Machine-learning estimates, not calculations

Compound; Functional; Remark; Result
fcc Pt(111) on cubic Rb2PbCl6(111); estimated r2SCAN+rVV10; this method failed a lab check: work of separation; work of separation (WoS) 1.12 J/m2
tetragonal ZnGeAs2(101) on cubic BaSnO3(110); estimated r2SCAN+rVV10; -; work of separation (WoS) 0.9 J/m2
cubic Ca(100) on cubic SrO(100); estimated r2SCAN+rVV10; this method failed a lab check: work of separation; work of separation (WoS) 0.67 J/m2
tetragonal YB4(100) on rhombohedral NaInSe2(01-12); estimated r2SCAN+rVV10; this method failed a lab check: work of separation; work of separation (WoS) 1.77 J/m2
In(101) on MoN-ended MoN(11−20) (δ-MoN structure); estimated r2SCAN+rVV10; this method has passed no lab check, and failed one on pairs that react; interfacial cleavage energy 2.03 J/m2
α-Al(111) on rhombohedral LaAlO3(0001); estimated r2SCAN+rVV10; this method failed a lab check: work of separation; work of separation (WoS) 1.34 J/m2
CsCl-type ThTe(111) on tetragonal TiAl3(101); estimated r2SCAN+rVV10; -; work of separation (WoS) 2.74 J/m2
P-3m1 Sc2C(0001) on I4/mcm Ta5Si3(110); estimated r2SCAN+rVV10; -; work of separation (WoS) 3.01 J/m2
orthorhombic Cu3Ge(100) on tetragonal CuAu(110); estimated r2SCAN+rVV10; -; work of separation (WoS) 2.59 J/m2
P4/mcc NbTe4(100) on I-4 BAsO4(100); estimated r2SCAN+rVV10; this method failed a lab check: work of separation; work of separation (WoS) 0.3 J/m2
P4/nmm PaAs2(001) on P21/m HfTe3(001); estimated r2SCAN+rVV10; -; work of separation (WoS) 0.71 J/m2
rhombohedral RbTmO2(10-14) on hexagonal MoSe2(0001); estimated r2SCAN+rVV10; -; work of separation (WoS) 0.39 J/m2
AuCu3-type TmIn3(110) on face-centered cubic Ag(100); estimated r2SCAN+rVV10; -; work of separation (WoS) 1.79 J/m2
orthorhombic W2C(111) on cubic Rb2SnCl6(100); estimated r2SCAN+rVV10; this method failed a lab check: work of separation; work of separation (WoS) 0.68 J/m2
cubic LuS(100) on tetragonal Ba4Sb2O(001); estimated r2SCAN+rVV10; this method failed a lab check: work of separation; work of separation (WoS) 0.58 J/m2
hexagonal ZrB2(10-11) on tetragonal Th2N2Te(101); estimated r2SCAN+rVV10; this method failed a lab check: work of separation; work of separation (WoS) 1.1 J/m2
Os(0001) on N-ended Ti3AlN(111) (antiperovskite structure); estimated r2SCAN+rVV10; this method has passed no lab check, and failed one on pairs that react; interfacial cleavage energy 4.54 J/m2
hexagonal WN(10-10) on rhombohedral RbErS2(0001); estimated r2SCAN+rVV10; this method failed a lab check: work of separation; work of separation (WoS) 0.36 J/m2
orthorhombic perovskite SrRuO3(100) on cubic CaF2(110); estimated r2SCAN+rVV10; this method failed a lab check: work of separation; work of separation (WoS) 1.22 J/m2
hcp Tl(0001) on hexagonal TaB2(10-11); estimated r2SCAN+rVV10; -; work of separation (WoS) 1.24 J/m2
WC-type ZrTe(10-10) on rhombohedral CdCN2(11-20); estimated r2SCAN+rVV10; this method failed a lab check: work of separation; work of separation (WoS) 0.39 J/m2
monoclinic BiS2(10-1) on orthorhombic Au2O3(100); estimated r2SCAN+rVV10; -; work of separation (WoS) 1.9 J/m2
Fe2P-type Pd2Si(0001)–Rh(111) interface; estimated r2SCAN+rVV10; this method has passed no lab check, and failed one on pairs that react; interfacial cleavage energy 3.58 J/m2
defect chalcopyrite ZnIn2Se4(100) on tetragonal InGaP2(100) [zincblende (110)]; estimated r2SCAN+rVV10; -; work of separation (WoS) 0.66 J/m2
tetragonal Nb5Te4(110) on perovskite GdGaO3(100); estimated r2SCAN+rVV10; this method failed a lab check: work of separation; work of separation (WoS) 0.87 J/m2
Im-3m W(110) on I-42m NiSi3P4(102); estimated r2SCAN+rVV10; this method failed a lab check: work of separation; work of separation (WoS) 3.28 J/m2
tetragonal TaP(103) on cubic CoSi2(111); estimated r2SCAN+rVV10; -; work of separation (WoS) 2.2 J/m2
tetragonal Li2CN2(101) on orthorhombic TlAgTe(001); estimated r2SCAN+rVV10; -; work of separation (WoS) 0.33 J/m2
tetragonal Ba2ZnN2(001) on hexagonal PrBr3(10-11); estimated r2SCAN+rVV10; -; work of separation (WoS) 0.48 J/m2
hexagonal Sc5Ge3(10-10) on bcc Mo(111); estimated r2SCAN+rVV10; -; work of separation (WoS) 3.63 J/m2
Zr-terminated orthorhombic perovskite-type SrZrO3(010)–Zn(0001) interface; estimated r2SCAN+rVV10; this method failed a lab check: a work of adhesion's change between two substrates; interfacial cleavage energy 0.81 J/m2
rock-salt TbAs(100) on orthorhombic SrZrO3(010); estimated r2SCAN+rVV10; this method failed a lab check: work of separation; work of separation (WoS) 1.64 J/m2